{"compound": "monoclinic UFeZn2", "space_group": "P21/m", "method": "ML-r2SCAN meta-GGA", "resistivity times mean free path [×10⁻¹⁶ Ω m²]": 21.1}
{"compound": "orthorhombic Ba2Cu2Au", "space_group": "Immm", "method": "ML-r2SCAN meta-GGA", "reflectance (450 nm) [%]": 42.3}
{"compound": "tetragonal Gd4TaO8Cl", "space_group": "P4/mmm", "method": "ML-r²SCAN shifted to the HSE06 gap", "refractive index at long wavelengths": 2.03}
{"compound": "tetragonal lithium metagallate (LiGaO2)", "space_group": "I41/amd", "system": "(100) surface plane, from the bulk band edges", "method": "ML-HSE06 hybrid DFT", "electron affinity [eV]": 1.76}
{"compound": "monoclinic AgNbO2F2", "space_group": "P21/c", "method": "ML-r2SCAN meta-GGA", "electronic polarisability [Å³ per formula unit]": 9.9}
{"compound": "LuMg2N2", "space_group": "P42/mcm", "method": "ML-r2SCAN meta-GGA", "absorption of a small sphere in water (400 to 700 nm) [μm²/μm³]": 12.3}
{"compound": "tetragonal Y2Pt4Te3Si", "space_group": "P-4m2", "method": "ML-r2SCAN meta-GGA", "least unscreened plasma energy over polarisations [eV]": 1.97}
{"compound": "tetragonal Na2CaVO(PO4)2", "space_group": "I-4", "method": "ML-r²SCAN+U", "elastic constant (C33) [GPa]": 116}